{"compound": "amorphous Si90Ca10 oxide", "method": "ML-r2SCAN+rVV10", "remark": "a learned potential made the glass", "ΔEf [eV atom⁻¹]": -3.01}
{"compound": "CaZn4O8", "space_group": "R-3m", "method": "ML-r2SCAN+U+rVV10", "shear modulus of elasticity [GPa]": 43.5}
{"compound": "amorphous Ga8Ge4Te43S45", "method": "ML-r2SCAN+D3", "remark": "a learned potential made the glass", "formation energy E_f [eV atom⁻¹]": -0.11}
{"compound": "Tl(0001)–single-layer GaTe interface", "method": "ML-r2SCAN+rVV10 with HSE06 band edges", "remark": "this method failed a lab check", "Schottky barrier to the conduction band [eV]": 0.34}
{"compound": "La2Si3Tc2Pd2Ru2 (11-1)", "space_group": "C2", "method": "an ML model of the study of adsorption in HSE06 (starting from r2SCAN's structures)", "HSE06-calculated nitrogen adsorption energy ΔE_N [eV]": -1.08}
{"compound": "amorphous As97Sr3 oxynitride with 32% N", "method": "ML-r2SCAN", "remark": "a learned potential made the glass", "formation energy E_f [eV atom⁻¹]": -1.30}
{"compound": "TcP3(100) contacted by Pt(100)", "method": "ML-r2SCAN+rVV10 with HSE06 band edges", "remark": "this method failed a lab check", "Schottky barrier to the conduction band [eV]": 0.32}
{"compound": "Fe4Zn5", "space_group": "I4/mmm", "method": "ML-r2SCAN", "free-carrier plasma frequency [eV]": 6.18}
{"compound": "Pd6SbTe2", "space_group": "I4mm", "method": "ML-r2SCAN", "free-carrier plasma frequency [eV]": 3.98}
{"compound": "Sb", "space_group": "R-3m", "system": "dilute Ba solute", "method": "ML-r2SCAN+rVV10", "solution energy referenced to the solute's elemental chemical potential [eV]": -1.11}
{"compound": "a-SiO2/a-HfO2 (oxide layer: 75% Ba + 25% Sn)", "method": "ML-r2SCAN", "remark": "a learned potential made the glass; this method failed a lab check; the HfO2 is largely crystalline", "threshold voltage shift [V]": -1.099}
{"compound": "Ba3Fe4Co2SbP3Se2", "space_group": "C2/c", "method": "ML-r2SCAN", "B0 [GPa]": 59}
{"compound": "C14H18O10Te2", "space_group": "P-1", "method": "ML-r2SCAN+rVV10", "B0 [GPa]": 17.4}
{"compound": "ScZr3Co2", "space_group": "Pmc2_1", "method": "ML-r2SCAN", "room-temperature resistivity [micro-ohm cm]": 120}
{"compound": "Sc3Ti2Al3In2Ni2", "space_group": "P4mm", "method": "ML-r2SCAN", "estimated band-gap energy [eV]": 0.00}
{"compound": "Pt3Sn(111) on YTaO4(010) (M′-fergusonite structure)", "method": "ML-r2SCAN+rVV10 with HSE06 band edges", "Schottky barrier to the conduction band [eV]": 1.62}
{"compound": "Sr2BiTa3O11 (001)", "space_group": "P-1", "method": "ML-RPBE", "adsorption energy of atomic carbon at the GGA-RPBE level [eV]": 4.80}
{"compound": "Nb3Mo3B4", "space_group": "Amm2", "system": "V_{Mo}^{0} defect, Mo-rich", "method": "ML-r2SCAN+rVV10", "formation enthalpy [eV]": 3.19}
{"compound": "GaTiTeSe2Cl", "space_group": "P-3m1", "method": "ML-r2SCAN", "B0 [GPa]": 21.2}
{"compound": "BaSr2F6", "space_group": "I4/mmm", "system": "Li_{Sr} defect", "method": "ML-DD-RSH-CAM", "remark": "further charges may be stable", "(0/−) CTL above the VBM [eV]": 3.95}
{"compound": "C8H10FN3O5", "space_group": "P21", "method": "ML-r2SCAN+rVV10", "electron band mass [m_e]": 9.9}
{"compound": "K2MgSi3O8", "space_group": "P2_1", "method": "ML-HSE06", "static relative permittivity": 6.42}
{"compound": "Fm-3m Au(111) on P42/mnm Bi2MgO6(100)", "method": "ML-r2SCAN+rVV10", "remark": "this method failed a lab check", "interface separation energy [J/m2]": 1.42}
{"compound": "Y3Ca gate on ZrO2", "method": "ML-r2SCAN", "remark": "a learned potential made the glass; this method failed a lab check", "eWF [eV]": 3.55}
{"compound": "Cu2TiSe3", "space_group": "C2/m", "method": "ML-r2SCAN, quasi-harmonic to first order", "mean linear thermal expansion coefficient at 300 K from r2SCAN [ppm/°C]": 15.2}
{"compound": "crystalline Ni3Al gate on Al2O3", "method": "ML-r2SCAN", "remark": "a learned potential made the glass; this method failed a lab check", "eWF [eV]": 4.62}
{"compound": "Mg6Zn16Co13Ni3Au2", "space_group": "R3m", "system": "neutral Zn vacancy, Zn-rich", "method": "ML-r2SCAN", "formation enthalpy [eV]": 0.81}
{"compound": "RuW on amorphous HfSiO4", "method": "ML-r2SCAN", "remark": "a learned potential made the glass; this method failed a lab check", "eWF [eV]": 4.38}
{"compound": "GaPt", "space_group": "Cmcm", "system": "vacancy-mediated Pt self-diffusion, path: the easiest", "method": "ML-r2SCAN on a learned potential's paths", "E_mig [eV]": 1.70}
{"compound": "HfSe3", "space_group": "P2_1/m", "system": "F_{Se} defect", "method": "ML-DD-RSH-CAM", "remark": "further charges may be stable", "(+/0) CTL above the VBM [eV]": 1.03}
{"compound": "monolayer SnS2 on Pb(111)", "method": "ML-r2SCAN+rVV10 with HSE06 band edges", "remark": "this method failed a lab check", "Schottky barrier to the conduction band [eV]": 0.16}
{"compound": "Mg2HgO3", "space_group": "Cc", "system": "O_{Hg} defect, in the growth that favours it most", "method": "ML-r2SCAN+rVV10 with HSE06 band edges", "remark": "further charges may be stable", "defect formation enthalpy with the Fermi energy at midgap [eV]": 3.63}